- GaAs/GaAsSb (Sb fraction 0.8125) heterojunction grown on GaSb(001): ML-HSE06 + spin-orbit coupling (remark: this method failed a lab check) conduction-band offset (GaAs0.1875Sb0.8125 minus GaAs) 0.50 eV